Neural-network predictions for real and hypothetical materials (not calculations)

Compound  Symmetry  Case  Functional  Remark  Result
amorphous Si₀.₆₉Te₀.₃₁  -  -  ML-r2SCAN+rVV10  a learned potential made the glass  formation energy per atom (E_form) 0.13 eV/atom
La0.5Y0.5GaO3/CaTiO3 on Sr0.5Ca0.5TiO3(001)  -  -  an ML model of a dielectric-dependent hybrid + spin-orbit coupling  this method failed a lab check  barrier height for electrons going from La₀.₅Y₀.₅GaO₃ to CaTiO₃ -1.98 eV
PbHfₓTi₁₋ₓO₃ (x = 0.5)/CaZrₓHf₁₋ₓO₃ (x = 0.75) heterojunction, strained to Ba₀.₅Sr₀.₅ZrO₃ (001)  -  -  an ML model of a dielectric-dependent hybrid + spin-orbit coupling  this method failed a lab check  barrier height for holes going from PbHf₀.₅Ti₀.₅O₃ to CaZr₀.₇₅Hf₀.₂₅O₃ 1.20 eV
trigonal Li₁₅Al₂N₂  P3m1  Vac_N⁰ center, N-rich conditions  ML-r2SCAN  -  defect formation energy 2.86 eV
amorphous Co₀.₇₅Zr₀.₂₅  -  -  ML-r2SCAN  a learned potential made the glass; the modulus is about 15% above a fully relaxed glass's  modulus of elasticity 129 GPa
amorphous Ge₀.₂₉Te₀.₂₄Se₀.₄₇  -  -  ML-r2SCAN+rVV10  a learned potential made the glass  formation energy per atom (E_form) -0.11 eV/atom
NdInVN3  Cmcm  (100) surface  ML-r2SCAN  -  surface energy γ 0.91 J/m²
triclinic C₁₁H₈BrNO₃  P1̄  -  ML-r2SCAN+rVV10  -  incompressibility 14.1 GPa
amorphous Si31Sb8Ga11Se50  -  -  ML-r2SCAN+D3  a learned potential made the glass  estimated E_gap (excl. tail states) 1.74 eV
rhombohedral Sc₄PtAgCu₂  R3̄m  -  ML-r2SCAN  -  estimated bandgap 0.00 eV
amorphous SiO₂/HfO₂ gate stack with 75% U–25% Y oxide dipole layer  -  -  ML-r2SCAN  a learned potential made the glass; this method failed a lab check; the HfO2 is largely crystalline  gate threshold voltage shift -0.195 V
trigonal Y₂MgZnTeAs₂Se  P3  -  ML-r2SCAN  -  m_h* 0.50 m0
orthorhombic Mg₂Te₂O₅  Pbam  (111) surface  ML-r2SCAN  -  surface energy γ 0.51 J/m²
rhombohedral Ga₂Mo₃O₁₂  R3̄  -  ML-r2SCANh  -  high-frequency dielectric constant ε_∞ 3.05
orthorhombic Rb₂Co₃Se₄  Fmmm  -  ML-r2SCAN  -  m_h* 4.1 m0
amorphous Te48Ba36Co16 oxide  -  -  ML-r2SCAN+rVV10  a learned potential made the glass  modulus of elasticity 35.4 GPa
amorphous Zr₀.₃₆Ti₀.₃₅Ba₀.₂₉O₁.₇₁  -  -  ML-r2SCAN  a learned potential made the glass  DC dielectric constant 18.8
AgLaO₂(0001) (R3̄m) covered by orthorhombic ThSe₂(001)  -  -  ML-r2SCAN+rVV10  this method failed a lab check  work of separation W_sep 1.49 J/m²
La2SiO4Te  Pbcm  -  ML-r2SCAN  -  r2SCAN electronic dielectric constant 5.36
monoclinic La₂O₃  Cc  -  ML-r2SCAN+rVV10  -  formation energy per atom -3.68 eV/atom
Ca3Ag3Zn8  Immm  (013) surface  ML-r2SCAN+rVV10  -  WF 3.56 eV
triclinic C₂₇H₂₆O₅S  P1  -  ML-r2SCAN+rVV10  -  m_h* 14.1 m0
tetragonal MgRh₂Ga₄  P4₂/mnm  -  ML-r2SCAN  -  estimated bandgap 0.00 eV
Rh(110)/single-layer ZrS₂ contact  -  -  ML-r2SCAN+rVV10  -  unrelaxed work of adhesion 2.37 J/m²